These calculated values have been blurred a little, so none is exact.

The approximate HSE06 prediction for the pairing energy (positive = bound) for neutral pair from neutral constituents of the Zr(Y)–Zr(Y) center in bixbyite yttrium oxide is about -0.1 eV.
The approximate HSE06 data give the pairing energy (positive = bound) for Fermi level at the conduction band minimum for the Al(Zn)–V(In) center in IGZO (InGaZnO4) (P2/m, an ordered alloy) (remark: Al_Zn–v_In can rearrange into a lower defect) as 1.00 eV.
We report the approximate r²SCAN energy at the Ga site in bulk GaN relative to the main interface site for scandium substituted for aluminum or gallium at the interface between Al0.25Ga0.75N and the GaN(0001) substrate (2.85×10¹⁴ per cm²) as about 0.0 eV.
Our approximate r²SCAN (Ansatz, on VASP's structure, k points: 4, spin orbit: False) estimate of the ΔE_seg (bulk reference) for Si-site Sn at the junction of amorphous Ti0.33(Si,Ge)0.67 with Si0.5Ge0.5 (sample no. 4, layer 4, site no. 1, local environment: 1 Ge, 3 Si) is about 0.19 eV.
With exchange and correlation described by approximate r²SCAN (Ansatz, on VASP's structure), the ΔE_seg (bulk reference) for Ga for Si in the film (site 5, with 6 Ti and 3 Si as neighbours) at a contact of amorphous Ti0.50Si0.50 on Si, sample 2 is about -0.4 eV.
System: cubic CrN(100) on a tetragonal MgF2(101) substrate; functional: approximate r²SCAN+rVV10 with HSE06 band edges; valence band discontinuity ΔE_v (positive if higher in CrN): 6.15 eV.
Applied to C in place of Ge or Si at the interface of Si0.5Ge0.5 on Si(111) (1.95×10¹⁴ per cm²) (remark: the alloy is an ordered stand-in), approximate r²SCAN gives the energy at the substitutional site in the second Si atomic layer relative to the main interface site as about 0.0 eV.
The approximate r²SCAN data give the migration energy (E_m) for three-dimensional transport for vacancy-assisted diffusion of substitutional niobium on tantalum sites in bcc tantalum as 0.83 eV.
Approximate r²SCAN Arrhenius activation energy for diffusion for vacancy-assisted diffusion of substitutional magnesium on iridium sites in iridium (Ir): 5.23 eV.
The entry for the In(Ge)–Sb(Ge) center in germanium (Ge) records the approximate HSE06 pairing energy (positive = bound) for neutral pair from neutral constituents as 1.44 eV.
